Crystal, Space group, Method, Result
Bi₂Li₄O₅, P2₁, ML-DFT (r2SCAN), low-frequency dielectric constant 12
Pt₅Fe₄ (116) surface, I4/mmm, ML-RPBE, DFT (RPBE) adsorption energy for H* -0.3 eV